Approximate values from a learned model for materials that may not exist (not simulated directly):

K2CeSc2Se6 (C2/m) by ML-r2SCAN+rVV10 => r2SCAN-BTE orientationally averaged lattice thermal conductivity at 300 K in the isotopically pure limit 2.21 W m⁻¹ K⁻¹